Machine-learning estimates for known or invented materials

According to ML-r2SCAN+rVV10, a Pr2O2S(0001)/RbHoS2(11-20) junction, lattice match 2 (remark: this method failed a lab check) has a work of separation of 0.73 J/m².